formula	symmetry	functional	hyperbolic bandwidth [eV]
BaIrIn3	I4mm	ML-DFT-r2SCAN	0.00
Ca4Y18Zn18SnRh3	P1	ML-DFT-r2SCAN	0.00
orthorhombic InAg5Mg2	Pbam	ML-DFT-r2SCAN	0.00
trigonal AuAg3Pd2	P-3m1	ML-DFT-r2SCAN	0.00